About these data: all values are estimated by a machine-learned model of the named method and are neither calculated nor measured. Some random noise has been added.

Within ML-estimated hybrid DFT (HSE06), the association energy for neutral pair from neutral constituents (energy released on pairing) for the Cr–Sr complex (Cr_Ge–Sr_Ge) in diamond-cubic Ge (Fd-3m) comes to 1.69 eV.
Next is interstitial cobalt attached to a vacancy whose nearest neighbours include three Mg in Si, where ML-estimated hybrid DFT (HSE06) puts the attachment energy (one extra neutral interstitial joining a neutral cluster, positive if bound) at 2.0 eV.
The ML-estimated hybrid DFT (HSE06) value of the binding energy (positive if they attract) (between neutral defects) for Co on Si's site next to Se on Si's site in diamond cubic Si (Fd-3m) is 2.07 eV.
Evaluating the association energy (positive = bound) for neutral defects for the magnesium-silicon pair (Mg_Ge–Si_Ge) in diamond-cubic germanium with ML-estimated hybrid DFT (HSE06) gives 0.39 eV.
The value we adopt for the ML-estimated hybrid DFT (HSE06) binding energy for neutral pair from neutral constituents (energy released on pairing) of B on Ge's site next to Br on Ge's site in diamond-cubic Ge (Fd-3m) is 0.83 eV.
When Cd on Si's site next to interstitial Na in zinc-blende SiGe (F-43m, an ordered alloy) is treated with ML-estimated hybrid DFT (HSE06), the association energy (isolated defects minus complex) for neutral defects is 1.85 eV.
In the case of cobalt substituting for germanium next to an oxygen interstitial in zinc-blende SiGe (F-43m, an ordered alloy), the binding energy of the complex for neutral defects (> 0 is attractive) from ML-estimated hybrid DFT (HSE06) is 0.7 eV.
Modelling interstitial Ag next to interstitial H in zinc-blende SiGe (F-43m, an ordered alloy) with ML-estimated hybrid DFT (HSE06), one finds that the E<sub>bind</sub> for neutral pair from neutral constituents (energy cost of separating the pair) is 1.0 eV.
ML-estimated hybrid DFT (HSE06) predicts the pair binding energy (neutral defects, > 0 is attractive) for the (Zr_Si–S_Ge) defect complex in zinc blende Si0.5Ge0.5 (ordered alloy structure) to be 2.0 eV.
The short answer is that the ML-estimated hybrid DFT (HSE06) interstitial detachment energy (cost of moving the added interstitial far from the cluster, all species neutral) for a single zirconium interstitial bound to a complex of one vacancy and two Al on adjoining lattice sites in Ge (germanium) is 2.4 eV.
Note that the ML-estimated hybrid DFT (HSE06) binding energy (positive if they attract) (between neutral defects) for a gold–strontium defect pair (Auᵢ–Sr_Ge) in diamond-cubic germanium (Fd3̄m) is about 2.5 eV.
Note that the ML-estimated hybrid DFT (HSE06) Eb (neutral defects, positive = bound) for a substitutional B atom adjacent to a substitutional Ca atom in Si is 1.30 eV.
The binding energy (positive if they attract) (between neutral defects) that ML-estimated hybrid DFT (HSE06) assigns to the Re_Si-Cr_Ge associate in zinc-blende SiGe (compositionally ordered alloy) is about 1.9 eV.
If ML-estimated hybrid DFT (HSE06) is used for F in an interstitial position complexed with Al substituting for Ge in zinc blende SiGe (ordered alloy), the resulting binding energy (positive if they attract) (between neutral defects) is 1.4 eV.
